| Crystal | Space group | Case | Method | Remark | Ionization energy [eV] |
|---|---|---|---|---|---|
| CaZn$_{17}$Cd$_4$Se$_4$S$_{18}$ | No. 1 | (010) surface, from the bulk band edges | ML-r2SCAN+rVV10 | - | 6.10 |
| Be$_3$Al$_4$O$_9$ (beryllium aluminum oxide) | No. 2 | (100) surface, from the bulk band edges | ML-HSE06 | - | 7.61 |
| Cu2S4Tl2U(201) surface | #12 | from the bulk band edges | ML-r²SCAN | - | 4.48 |
| Sr3Ca2Fe5F20 | C2/m | (20-1) surface, from the bulk band edges | ML-HSE06 | - | 5.40 |
| In$_2$Te$_3$Se$_2$ | No. 87 | (100) surface, from the bulk band edges | ML-r2SCAN+rVV10 | - | 6.09 |
| barium orthosilicate | No. 62 | (001) surface, from the bulk band edges | ML-HSE06 | - | 5.04 |
| LuMo(PO4)3 | P21/c | (100) surface, from the bulk band edges | ML-HSE06 | - | 9.86 |
| FrCrV$_2$O$_7$ (francium chromium vanadium oxide) | No. 2 | (110) surface, from the bulk band edges | ML-r2SCAN+U | - | 5.97 |
| strontium metaniobate | No. 12 | (001) surface, from the bulk band edges | ML-r2SCAN+U | - | 5.50 |
| CaP2F12 | P-1 | (10-1) surface, from the bulk band edges | ML-r2SCAN+rVV10 | - | 10.26 |
| yttrium scandate | No. 185 | (11$\bar{2}$0) surface, from the bulk band edges | ML-HSE06 | - | 6.57 |
| Li$_3$NdV$_2$O$_8$ (lithium neodymium vanadium oxide) | No. 11 | (101) surface, from the bulk band edges | ML-r²SCAN | 4f levels left out | 6.89 |
| Cs$_4$Ba$_3$H$_{10}$ (cesium barium hydride) | No. 64 | (010) surface, from the bulk band edges | ML-HSE06 | - | 3.87 |
| La2YSc3Te9 | Imm2 | (010) surface, from the bulk band edges | ML-HSE06 | - | 5.33 |
| silver thioarsenate | No. 15 | (110) surface, from the bulk band edges | ML-HSE06 | - | 6.06 |
| Sc$_3$YO$_6$ (scandium yttrium oxide) | No. 148 | (21$\bar{3}$4) surface, from the bulk band edges | ML-HSE06 | - | 6.35 |
| Li$_2$BaGeSe$_2$S$_2$ | No. 5 | (22$\bar{1}$) surface, from the bulk band edges | ML-HSE06 | - | 6.09 |
| LiYSe$_2$ (lithium yttrium selenide) | No. 166 | (10$\bar{1}$1) surface, from the bulk band edges | ML-HSE06 | - | 5.69 |
| YInS$_2$ (yttrium indium sulfide) | No. 166 | (0001) surface, from the bulk band edges | ML-HSE06 | - | 4.36 |
| Tl$_2$Al$_4$O$_9$ (thallium aluminum oxide) | No. 55 | (100) surface, from the bulk band edges | ML-r²SCAN | - | 6.30 |
| Sc5AsS6 | P-1 | (101) surface, from the bulk band edges | ML-r²SCAN | - | 5.27 |
| LiY3GeS7 | P63 | (11-20) surface, from the bulk band edges | ML-r2SCAN+rVV10 | - | 4.92 |
| In3BrF2 | Pn-3m | (110) surface, from the bulk band edges | ML-r2SCAN+rVV10 | - | 4.67 |
| Li3Be3As2P | P4/nmm | (001) surface, from the bulk band edges | ML-r2SCAN+rVV10 | - | 3.14 |
| lead sulfite | No. 62 | (110) surface, from the bulk band edges | ML-HSE06 | - | 6.90 |
| SrCu(OH)$_4$·H$_2$O | No. 13 | (100) surface, from the bulk band edges | ML-HSE06 | - | 5.87 |
| Ba$_3$Si$_2$Se$_2$ | No. 11 | (011) surface, from the bulk band edges | ML-HSE06 | - | 3.27 |
| Sr$_3$GeN$_3$ | No. 148 | (10$\bar{1}$1) surface, from the bulk band edges | ML-r²SCAN | - | 2.24 |
| orthorhombic dicalcium germanide | - | (100) surface, from the bulk band edges | ML-r²SCAN | - | 2.37 |
| strontium yttrium niobate | No. 225 | (111) surface, from the bulk band edges | ML-HSE06 | - | 3.87 |
| Sc$_2$Ti$_2$O$_7$ (scandium titanium oxide) | No. 12 | (110) surface, from the bulk band edges | ML-HSE06 | - | 8.50 |
| BV$_3$O$_8$ | No. 2 | (010) surface, from the bulk band edges | ML-r²SCAN | - | 6.56 |